| compound | space group | system | theory | defect formation enthalpy ΔH_f [eV] |
|---|---|---|---|---|
| CrMgSe2 | P4/mmm, #123 | neutral missing Mg atom, Mg-rich limit | ML-r2SCAN+rVV10 | 1.55 |
| InCe3 | Pm-3m, #221 | neutral missing Ce atom, Ce-rich limit | ML-DFT (r2SCAN) | 1.49 |
| GdCaO4 | I41/amd | neutral O vacancy, O-rich | ML-r2SCAN+U | -0.24 |
| InCdHgAgTe4 | I-4, #82 | neutral missing Ag atom, Ag-rich limit | ML-r2SCAN+rVV10 | 0.54 |
| Tl3NaO4 | P2_1/c, #14 | neutral missing O atom, O-rich limit | ML-DFT (r2SCAN) | 1.47 |
| Ti2MoMn | Fm-3m | neutral Mn vacancy, Mn-rich | ML-DFT (r2SCAN) | 1.69 |
| La3AlC | Pm-3m | neutral Al vacancy, Al-rich | ML-DFT (r2SCAN) | 1.77 |
| Cu2BiAgF8 | I422, #97 | neutral missing Ag atom, Ag-rich limit | ML-DFT (r2SCAN) | 0.95 |
| TaMg5N4 | C2/c, #15 | neutral missing N atom, N-rich limit | ML-DFT (r2SCAN) | 3.41 |
| GaMo3Si5 | C2, #5 | neutral missing Ga atom, Ga-rich limit | ML-DFT (r2SCAN) | 1.70 |
| Y8Si5As | I-4, #82 | neutral missing Y atom, Y-rich limit | ML-DFT (r2SCAN) | 1.89 |
| calcium titanate | Pnma, #62 | neutral missing O atom, O-rich limit | ML-r2SCAN+U | 5.56 |
| Ac4Be3O9 | Aem2 | neutral O vacancy, O-rich | ML-r2SCAN+U | 6.50 |
| Zn2GeS4 | I-4, #82 | neutral missing S atom, S-rich limit | ML-DFT (r2SCAN) | 2.25 |
| CoMnGe | P1, #1 | neutral missing Mn atom, Mn-rich limit | ML-DFT (r2SCAN) | 0.76 |
| AgCoRhAl | Pmmm, #47 | neutral missing Ag atom, Ag-rich limit | ML-DFT (r2SCAN) | 0.78 |
| LaRbO2 | C2, #5 | neutral missing La atom, La-rich limit | ML-DFT (r2SCAN) | 11.46 |
| TlRaO3 | P1, #1 | neutral missing O atom, O-rich limit | ML-r2SCAN+U | 0.30 |
| ZnCaSrSbAs | Cmc2_1, #36 | neutral missing Zn atom, Zn-rich limit | ML-r2SCAN+rVV10 | 1.25 |
| terbium(III) oxide | Ia-3, #206 | neutral missing O atom, O-rich limit | ML-r2SCAN+U | 7.09 |
| Os4GeSi3 | R3, #146 | neutral missing Si atom, Si-rich limit | ML-DFT (r2SCAN) | 3.00 |
| Mn5Si3-type pentavanadium trisilicide | - | neutral missing vanadium atom, V-rich limit | ML-DFT (r2SCAN) | 2.31 |
| CoSn3 | Cmcm, #63 | neutral missing Co atom, Co-rich limit | ML-DFT (r2SCAN) | 0.45 |
| MgFe2P2O8 | C2/c, #15 | neutral missing Fe atom, Fe-rich limit | ML-DFT (r2SCAN) | 1.91 |